Machine-learning estimates, not calculations

At the ML-HSE06 level, the first-neighbour pair formed by N substituting for Si and a single Cu interstitial in silicon shows a binding energy (positive if they attract) (Fermi level at the valence band's top) of 0.12 eV. At the ML-predicted HSE06 level, F on N's site next to a vacancy of N in wurtzite GaN shows a binding energy (positive if they attract) (between neutral defects) of 0.84 eV. According to ML-predicted HSE06, a complex of Co at an interstitial site and a single P atom replacing C at nearest-neighbour separation in 4H-SiC (space group P63mc) has a binding energy of the complex formed via P_C(+1) + Co_i(0) → P_C–Co_i(+1) of 0.11 eV. According to ML-predicted HSE06, the Sn_In-Li_i pair in cubic In2O3 has a binding energy (positive if they attract) (Fermi level at the host's own trapped hole's level) of -0.35 eV. According to surrogate HSE06, Zr at a site normally held by Hf adjacent to Si occupying one O site in ferroelectric orthorhombic HfO2 has an association energy for Si_O(-1) + Zr_Hf(0) → Si_O–Zr_Hf(-1) of 0.14 eV. At the estimated HSE06 level, the nearest-neighbour configuration of one H atom in an interstitial position and substitutional Y on the Al site in α-Al2O3 shows a binding energy in the neutral charge state of 0.13 eV.